Provenance: each value below was estimated by a machine-learned model emulating the named method, and none was calculated or measured. Some random noise has been added.

In the case of C substituting for Se and a single Li adatom in adjacent positions in the monolayer MoSe2 lattice, the defect binding energy (pair and separate parts all uncharged, positive means bound) from ML-estimated HSE06 is about 2.1 eV.
ML-estimated HSE06 predicts the neutral-pair binding energy (positive when the pair is more stable than its separate neutral parts) for Nb at an interstitial site and substitutional Zn on the La site on neighbouring sites in La2O3 to be 5.8 eV.
The ML-estimated HSE06 result for the defect-defect binding energy of a single Pd interstitial next to a vacancy left by a missing Hf atom in monoclinic HfO2 (remark: all defects neutral) is 7.8 eV.
The ML-estimated HSE06 prediction for the pair binding strength (energy by which the neutral pair lies below its separate neutral constituents) of the nearest-neighbour configuration of N at a site normally held by Sb and vanadium at an interstitial site in GaSb (F-43m) is about 2.51 eV.
When C occupying one S site adjacent to an extra Sc atom between lattice sites in bulk 2H-WS2 (remark: all defects neutral) is treated with ML-estimated HSE06, the pairwise binding energy is 2.4 eV.
According to ML-estimated HSE06, the pair binding energy (neutral charge states, negative if unbound) for the nearest-neighbour pair of the Zn vacancy and the Sb_Ga substitutional defect in crystalline InGaZnO4, with Ga and Zn ordered in rows equals about 4.6 eV.
The short answer is that the ML-estimated HSE06 pair binding energy for Cl substituting for Se immediately neighbouring an adsorbed Al atom in monolayer MoSe2 (remark: all defects neutral) is 1.1 eV.
The predicted complex binding energy (sum of the two neutral formation energies minus that of the neutral pair) for the C_W substitutional defect with Bi substituting for W as its nearest neighbour in monolayer WS2, using ML-estimated HSE06, is 1.56 eV.
With ML-estimated HSE06, the binding energy (drop in energy from two distant neutral defects to one neutral pair) for the Cr-on-Si substitution and Sb on the C sublattice in adjacent positions in the SiC (F-43m) lattice is about 2.0 eV.
Turning to a complex of a single Mo atom replacing Cu and the Cu vacancy at nearest-neighbour separation in Cu2O (Pn-3m), the ML-estimated HSE06 defect binding energy (pair and separate parts all uncharged, positive means bound) amounts to about 2.0 eV.
Note on a complex of a single Ag atom replacing Si and Ge substituting for Si at nearest-neighbour separation in SiC (F-43m): pair stabilization energy (energy saved by combining two neutral defects into a neutral complex) with ML-estimated HSE06 is -0.3 eV.
In this work, the neutral complex binding energy for a single Bi atom replacing O and Te at a site normally held by O side by side in β-Ga2O3 at the ML-estimated HSE06 level is -0.4 eV.
Our ML-estimated HSE06 estimate of the association energy (energy released on pairing, with all species neutral) for the Zr vacancy with the Cr_Zr substitutional defect as its nearest neighbour in ZrSiO4 (I41/amd) is 1.9 eV.
If you need the defect-pair binding energy (all species neutral, positive for attraction) for a pair of adjacent defects in InGaZnO4 (P2/m) comprising a vacant In site and Ti occupying one Zn site, ML-estimated HSE06 gives about 4.41 eV.
We consider LaAlO3 with the Co_i defect sitting right next to a single Al vacancy, for which the ML-estimated HSE06 defect binding energy (pair and separate parts all uncharged, positive means bound) is 8.28 eV.
For a system consisting of Ti at an interstitial site and a single Mo atom replacing B on neighbouring sites in BAs (F-43m), the ML-estimated HSE06 binding energy (drop in energy from two distant neutral defects to one neutral pair) is about 2.4 eV.
Our ML-estimated HSE06 estimate of the binding energy (cost of moving the two defects far apart, all species neutral) for substitutional Sn on the Ga site in the first coordination shell of interstitial Nb in InGaAs2 is about 0.44 eV.
